compound	symmetry	system	method	result
Mn7Fe14GeAu2	I4/mmm	-	ML-r2SCAN meta-GGA	N(EF) 0.631 per eV per atom
P2SeO7	P-1, #2	-	ML-r2SCAN shifted to the HSE06 gap	static electronic birefringence 0.118
PdCrSi3	C2/m, #12	-	ML-r2SCAN meta-GGA	binding energy per atom relative to free atoms (SOC included) 4.53 eV atom⁻¹
ZnAg2Mg3	P4/mmm, #123	-	ML-r2SCAN meta-GGA	volume-specific absorption cross-section σ_abs/V of a small sphere in H₂O (400–700 nm) 8.17 μm²/μm³
GaTi2Si3	Amm2, #38	-	ML-r2SCAN meta-GGA	ρλ product along the least favorable axis 33.0 ×10⁻¹⁶ Ω m²
GaNiYb	Pnma, #62	-	ML-r2SCAN meta-GGA	imaginary part of the interband dielectric function at 2 eV 17.0
MgBeGa4S8	P21	at 300 K	ML-r2SCAN meta-GGA	phononic part of the thermal conductivity 9.5 W m⁻¹ K⁻¹
BeMgO2	P4_12_12, #92	neutral V_O, μ_O at the O-rich limit	ML-r2SCAN meta-GGA	change in net magnetic moment 0.00 μB
Ti28ZnInSiSn	I4/mmm, #139	-	ML-r2SCAN meta-GGA	volume-specific absorption cross-section σ_abs/V of a small sphere in H₂O (400–700 nm) 14.5 μm²/μm³
MgTiOV	P4/mmm, #123	-	ML-r2SCAN meta-GGA	maximum on-site magnetic moment 1.85 μB
InLuSb5As5O18	C2, #5	-	ML-r2SCAN with spin–orbit coupling	α (VB spin splitting) 0.0672 eV Å
Sr2BaBr6	P-31m, #162	evaluated at temperature T = 300 K	ML-r2SCAN meta-GGA	c-axis lattice thermal conductivity 0.69 W m⁻¹ K⁻¹
TmHf3C2As2	P3m1, #156	-	ML-r2SCAN meta-GGA	minimum plasma energy ħω_p 1.87 eV
LiTl2Rh3F12	R-3m	-	ML-r2SCAN meta-GGA	predicted slope of Eg versus the natural logarithm of volume -0.28 eV
HfCa3	P6_3/mmc, #194	-	ML-r2SCAN meta-GGA	Pugh's ductility index (B/G) 1.87
Hf2Rh3AgAs4	P-4m2	-	ML-r2SCAN meta-GGA	Fermi velocity vF (rms) 4.71 ×10⁵ m/s